| Crystal | Symmetry | Method | Valence-band hole effective mass [m₀] |
|---|---|---|---|
| PrCsS₂ | R3̄m | ML-r²SCAN+rVV10 | 1.11 |
| LiGeAsO₅ | P2₁/c | ML-r2SCAN | 3.8 |